Surrogate-model predictions

compound, method, remark, work of separation [J/m²]
Im-3m Cr(110) on P-6m2 ZrTe(11-20), ML-estimated r2SCAN+rVV10, -, 2.31
Cu2CdGeTe4(001)/CdSiAs2(101) interface, ML-estimated r2SCAN+rVV10, -, 0.56
CuAu(101)/NdCd(110) interface, ML-estimated r2SCAN+rVV10, -, 2.56
La(001) on top of Zr-terminated SrZrO3(101) (orthorhombic perovskite type), ML-estimated r2SCAN+rVV10, this method failed a lab check: a work of adhesion's change between two substrates, 1.68
CuSbS2(001)/RbGeI3(100) interface, ML-estimated r2SCAN+rVV10, -, 0.31
Pnma HfSi(001) on I-42d CuAlTe2(110), ML-estimated r2SCAN+rVV10, this method failed a lab check: work of separation, 1.24
Fm-3m Pt(100) on Pnma ZrGe(010), ML-estimated r2SCAN+rVV10, -, 4.61
P4/nmm BiOF(001) on Fm-3m Cs2PbCl6(100), ML-estimated r2SCAN+rVV10, -, 0.18